# Surrogate-model predictions

Q: What does ML-r²SCAN give for a WNi4/In2AsP(001) Schottky junction?
A: The interfacial energy σ is 0.39 J/m².